Surrogate-model predictions

estimated r²SCAN+rVV10 predicts that P6/mmm FeSn(10-10) on P42/nmc HfO2(100) (remark: this method failed a lab check: work of separation) has a W_sep of 0.8 J/m².

estimated r²SCAN+rVV10 gives CsS (010) grown on SiO2 (101) (I-42d) a W_sep of 1.7 J/m².